These calculated values have been blurred a little, so none is exact

{"compound": "cubic BN", "system": "single S atom replacing N paired with C substituting for N at nearest-neighbour distance", "method": "approximate HSE06", "charge-conserving binding energy for C_N(0) + S_N(+1) → C_N–S_N(+1) [eV]": 0.8}
{"compound": "sphalerite (ZnS)", "system": "Ag on Zn's site next to a vacancy of Zn", "method": "approximate HSE06", "remark": "the host may rearrange around Ag_Zn–v_Zn(0); Ag_Zn–v_Zn can rearrange into a lower defect", "binding energy with pair and constituents neutral [eV]": 0.41}
{"compound": "c-In2O3", "system": "N_O-Zr_In complex", "method": "approximate HSE06", "remark": "N_O–Zr_In(+5) may not be converged; N_O(+5) may not be converged", "binding energy for E_F pinned at the host's own trapped hole's level [eV]": -1.8}
{"compound": "monoclinic Ga2O3", "system": "complex of a single Sn atom replacing Ga and the Sn-on-Ga substitution at nearest-neighbour separation", "method": "approximate HSE06", "defect-pair binding energy for Sn_Ga(+1) + Sn_Ga(+1) → Sn_Ga–Sn_Ga(+2) [eV]": -0.29}
{"compound": "wurtzite BeO", "space_group": "P63mc", "system": "F at an O site beside B substituting for Be", "method": "approximate HSE06", "remark": "B_Be–F_O(-4) can rearrange into a lower defect; B_Be–F_O(-4) may not be converged; B_Be–F_O can rearrange into a lower defect; B_Be(-4) can rearrange into a lower defect; B_Be(-4) may not be converged; some electrons of F_O(-3) may be the host's own", "binding energy with the Fermi level at the conduction band's bottom [eV]": -0.49}
{"compound": "monoclinic HfO2", "system": "first-neighbour pair formed by one S atom in place of a host O atom and the F_i defect", "method": "approximate HSE06", "remark": "S_O–F_i(+6) can rearrange into a lower defect; S_O–F_i(+6) may not be converged; S_O–F_i can rearrange into a lower defect; S_O(+8) may not be converged; F_i(+1) can rearrange into a lower defect; F_i can rearrange into a lower defect", "binding energy with the Fermi level at the host's own trapped hole's level [eV]": 0.76}
{"compound": "quartz (SiO2)", "space_group": "P3221", "system": "C on the O site next to Ge replacing a Si atom", "method": "approximate HSE06", "remark": "C_O–Ge_Si(+3) can rearrange into a lower defect; C_O–Ge_Si(+3) has rearranged away from the named sites; C_O–Ge_Si(+3) may not be converged; C_O–Ge_Si can rearrange into a lower defect; the host may rearrange around C_O–Ge_Si(+3)", "binding energy evaluated at the valence band's top [eV]": 2.07}
{"compound": "cubic GaAs", "system": "1NN complex of substitutional As on the Ga site with a single Te atom replacing As", "method": "approximate HSE06", "binding energy for all-neutral constituents [eV]": 0.47}
{"compound": "zinc-blende InP", "system": "N_P substitutional defect adjacent to the P monovacancy", "method": "approximate HSE06", "binding energy evaluated at the valence band's top [eV]": 0.12}
{"compound": "hexagonal GaN", "system": "Sn on Ga's site next to interstitial N", "method": "approximate HSE06", "energy gain upon Sn_Ga(+1) + N_i(0) → Sn_Ga–N_i(+1) [eV]": -0.48}
{"compound": "A-type La2O3", "system": "N_O substitutional defect and substitutional Si on the La site side by side", "method": "approximate HSE06", "remark": "the host may rearrange around N_O(+1)", "binding energy (positive if they attract) (N_O(+1) + Si_La(+1) → N_O–Si_La(+2)) [eV]": 0.98}
{"compound": "2H-MoS2", "space_group": "P63/mmc", "system": "P on S's site next to P on S's site", "method": "approximate HSE06", "remark": "P_S–P_S(-1) has its parts in two layers", "complex binding energy, P_S(-1) + P_S(-1) + h⁺ → P_S–P_S(-1) [eV]": 0.76}
{"compound": "zinc-blende AlAs", "space_group": "F-43m", "system": "single C atom replacing As in the first coordination shell of Te on the As sublattice", "method": "approximate HSE06", "binding energy (positive if they attract) (C_As(-1) + Te_As(+1) → C_As–Te_As(0)) [eV]": 0.13}
{"compound": "monoclinic ZrO2", "system": "single O vacancy paired with a single Nb atom replacing Zr at nearest-neighbour distance", "method": "approximate HSE06", "binding energy associated with Nb_Zr(-1) + v_O(0) → Nb_Zr–v_O(-1) [eV]": 0.41}
{"compound": "fluorite CaF2", "system": "nearest-neighbor pair of the calcium vacancy and sodium in place of one calcium atom", "method": "approximate HSE06", "remark": "the host may rearrange around Na_Ca–v_Ca(-1); the host may rearrange around v_Ca(0)", "charge-conserving binding energy for Na_Ca(-1) + v_Ca(0) → Na_Ca–v_Ca(-1) [eV]": 0.83}
{"compound": "rutile SnO2", "system": "nearest-neighbor pair of a Zn_Sn substitution and substitutional Zn on the Sn sublattice", "method": "approximate HSE06", "remark": "the host may rearrange around Zn_Sn–Zn_Sn(-2)", "binding energy (positive if they attract) (Zn_Sn(-1) + Zn_Sn(-1) → Zn_Sn–Zn_Sn(-2)) [eV]": 1.15}
{"compound": "4H-SiC", "system": "substitutional P on the Si sublattice paired with a N_i interstitial", "method": "approximate HSE06", "remark": "N_i can rearrange into a lower defect", "binding energy at E_F = the conduction band's bottom [eV]": 1.36}
{"compound": "C", "space_group": "Fd-3m", "system": "nearest-neighbour pair of one Sn atom in place of a host C atom and S on the C sublattice", "method": "approximate HSE06", "remark": "S_C–Sn_C(-1) has rearranged away from the named sites; the host may rearrange around S_C–Sn_C(-1); S_C–Sn_C(-1) may not be converged", "pair binding energy (S_C(-1) + Sn_C(0) → S_C–Sn_C(-1)) [eV]": 1.41}
{"compound": "silicon", "system": "Zn on Si's site next to interstitial Cu", "method": "approximate HSE06", "binding energy with the Fermi level at the conduction band's bottom [eV]": 1.25}
{"compound": "rhombohedral perovskite LaAlO3", "system": "F on O's site next to a vacancy of O", "method": "approximate HSE06", "binding energy (positive if they attract) (F_O(+1) + v_O(+2) → F_O–v_O(+3)) [eV]": -0.4}
{"compound": "rutile TiO2", "space_group": "P42/mnm", "system": "vacancy on the O sublattice adjacent to substitutional Mg on the Ti site", "method": "approximate HSE06", "remark": "sensitive to the host's soft mode", "binding energy (positive if they attract) (Mg_Ti(-2) + v_O(+1) → Mg_Ti–v_O(-1)) [eV]": -0.03}